Surrogate-model predictions

film of orthorhombic RuSb2(010) on post-perovskite CaPtO3(011) / ML-predicted r2SCAN+rVV10 / work per unit area to separate the interface into two free surfaces 1.9 J/m2